Machine-learning estimates for real and hypothetical materials (not simulated directly)

MgTa8Sn8HgS8 [P4/mbm] by ML-r2SCAN+rVV10 => colour CIELAB (L*) 74.3
HRh2In2 [C2/m] by ML-DFT-r2SCAN => colour CIELAB (L*) 75.3
Ti6O2Br [P-31m] by ML-DFT-r2SCAN => colour CIELAB (L*) 77.9
Sr2GeGa3Al4 [R-3m] by ML-DFT-r2SCAN => colour CIELAB (L*) 81.5